formula, symmetry, theory, effective mass of electrons [mₑ]
LiBiPd2O4, C2/m, ML-r2SCAN, 0.59
monoclinic SnAlO2(OH), P21/c, ML-r2SCAN, 0.70
triclinic Li5Mn6O12, P1, ML-r2SCAN, 5.4
KBaGeI5, C2/c, ML-r2SCAN+rVV10, 0.82
K2Mg(H2P2O7)2·2H2O, P-1, ML-r2SCAN, 0.52
monoclinic Rb3La2ScSe6, C2/m, ML-r2SCAN+rVV10, 0.77
rhombohedral KCa4Bi2Sb, R-3c, ML-r2SCAN+rVV10, 0.49
tetragonal MoICl3, P42/nmc, ML-r2SCAN+U+rVV10, 3.2
rhombohedral SrCaO2, R-3m, ML-r2SCAN+rVV10, 0.56
Ni7GeO12, P1, ML-r2SCAN+rVV10, 2.62
triclinic SrSc6Al3Cr3S19, P-1, ML-r2SCAN, 3.7
Li2TlCa4InO8, I4mm, ML-r2SCAN+rVV10, 0.39
triclinic Sr3LaMn2W2O12, P1, ML-r2SCAN+U, 3.5
monoclinic RbLiMgCl4, P21/m, ML-r2SCAN+rVV10, 0.45
triclinic Mg2MnAsO6, P1, ML-r2SCAN+U, 4.8
monoclinic Th(Pb2O4)2·2H2O, C2/c, ML-r2SCAN+rVV10, 1.16
monoclinic RbSr2B5O10, P21/m, ML-r2SCAN, 0.59
orthorhombic Mg5N2Te2, Pbam, ML-r2SCAN+rVV10, 0.258
CsScTeSe, R3m, ML-r2SCAN+rVV10, 0.62
monoclinic K2PtPu3O12, C2/m, ML-r2SCAN, 3.4
trigonal C6H15SSb, P31c, ML-r2SCAN+rVV10, 1.47
TlGaF6, P-31c, ML-r2SCAN+U, 0.53
monoclinic Cs3YBi2S6, C2/m, ML-r2SCAN+rVV10, 0.49
naphthalene (C10H8), -, ML-r2SCAN+rVV10, 3.1
monoclinic MgZnBeS3, Cm, ML-r2SCAN+rVV10, 0.38
triclinic K2U3O8(TiO3)2, P-1, ML-r2SCAN, 28
tetragonal MgHfN2, I41/amd, ML-r2SCAN, 0.28
γ-ammonium fluosilicate, -, ML-r2SCAN+rVV10, 0.58
Y4Sc2C3S3, C2/c, ML-r2SCAN, 0.30
tetragonal Bi2O2BrCl, P4/nmm, ML-r2SCAN+U, 0.34
cubic Li2Hf2MgRu2O9, Fm-3m, ML-r2SCAN, 4.7
monoclinic Lu2Si4CN6, P21/c, ML-r2SCAN, 1.47